Neural-network predictions for possibly hypothetical materials:

When HfS4Sn2 in Pbam, orthorhombic (temp. 300 K) is calculated with ML-r²SCAN+rVV10, the isotopically pure lattice thermal conductivity is 1.90 W/m-K. When BaCuF5 in Immm, orthorhombic (temp. 300 K) is calculated with ML-r2SCAN, the isotopically pure lattice thermal conductivity is 1.26 W/m-K. We ran ML-r²SCAN+U on BiCu4Al7O16 in C2/c (at 300 K) and found that its isotopically pure lattice thermal conductivity is 5.0 W/m-K. We ran ML-r²SCAN+rVV10 on Cd3HgS2Te6Zn4 in Cm, monoclinic (temp. 300 K) and found that its isotopically pure lattice thermal conductivity is 1.66 W/m-K. When Ba3Lu4O9 in R3 (at 300 K) is calculated with ML-r2SCAN, the isotopically pure lattice thermal conductivity is 1.49 W/m-K. When Al3Cs4Mo8Nb3O38 in C2/m, monoclinic is calculated with ML-r2SCAN, the isotope-pure κ_ph at room temperature, averaged over directions (BTE, r2SCAN) is 0.94 W/m-K. We ran ML-r²SCAN+rVV10 on Na4Se15Si5Tl6 in P-31m, trigonal (temperature: 300) and found that its isotope-pure κ_ph at room temperature, averaged over directions (BTE, r2SCAN) is 0.309 W/m-K. When sodium zirconium oxide in C2/c, monoclinic (temp. 300 K) is calculated with ML-r2SCAN, the isotopically pure lattice thermal conductivity is 4.9 W/m-K. We ran ML-r²SCAN+rVV10 on AgRb2S6SnZn in P-1, triclinic (temperature: 300) and found that its isotope-pure κ_ph at room temperature, averaged over directions (BTE, r2SCAN) is 0.68 W/m-K. We ran ML-r2SCAN on BiO9Ta3 in Pnma, orthorhombic (temp. 300 K) and found that its isotopically pure lattice thermal conductivity is 2.83 W/m-K. When FeGe2NaO6 pyroxene (temp. 300 K) is calculated with ML-r²SCAN+U, the isotopically pure lattice thermal conductivity is 3.7 W/m-K. We ran ML-r2SCAN on ZnAl2Se4 in Fd-3m (at 300 K) and found that its isotopically pure lattice thermal conductivity is 8.2 W/m-K. We ran ML-r²SCAN+U on rhombohedral Fe-Cl boracite (temp. 300 K) and found that its isotopically pure lattice thermal conductivity is 9.9 W/m-K. When MgInPS in R3m (at 300 K) is calculated with ML-r2SCAN, the isotopically pure lattice thermal conductivity is 21.3 W/m-K. We ran ML-r2SCAN on Ag2F12ScTl5 in Amm2, orthorhombic (temp. 300 K) and found that its isotopically pure lattice thermal conductivity is 0.51 W/m-K. We ran ML-r²SCAN+rVV10 on CdRb2Se4Si in C2, monoclinic (temperature: 300) and found that its isotope-pure κ_ph at room temperature, averaged over directions (BTE, r2SCAN) is 0.48 W/m-K.